Mg2ZnGeF10 (R3), at 300 K by ML-r²SCAN => κ_lat (c axis) 4.6 W/m·K
Sn3(OH)2F4 (#127), at T = 300 K by ML-r²SCAN => κ_lat (c axis) 1.24 W/m·K
NiInP2Se6 (R3), at 300 K by ML-r2SCAN+rVV10 => κ_lat (c axis) 0.78 W/m·K
ordered BaTe0.25Se0.75 (#65), at T = 300 K by ML-r2SCAN+rVV10 => κ_lat (c axis) 5.3 W/m·K
Ru8SeS7F8 (#2), at T = 300 K by ML-r2SCAN+rVV10 => κ_lat (c axis) 4.0 W/m·K
ordered Mg0.25Cd0.25Zn0.5Te (#82), at T = 300 K by ML-r²SCAN => κ_lat (c axis) 6.4 W/m·K
Gd3Zn2Ga9NiS21 (#8), at T = 300 K by ML-r²SCAN => κ_lat (c axis) 2.00 W/m·K
C15H10F3NO2 (P21), at 300 K by ML-r2SCAN+rVV10 => κ_lat (c axis) 1.29 W/m·K
CrO3 (#173), at T = 300 K by ML-r²SCAN => κ_lat (c axis) 2.75 W/m·K
PbV2O6 (#2), at T = 300 K by ML-r2SCAN+U => κ_lat (c axis) 2.01 W/m·K
Ca2CoSeO6 (#14), at T = 300 K by ML-r2SCAN+U => κ_lat (c axis) 5.7 W/m·K
CeWO4 (C2/c), at 300 K by ML-r2SCAN+U => κ_lat (c axis) 4.4 W/m·K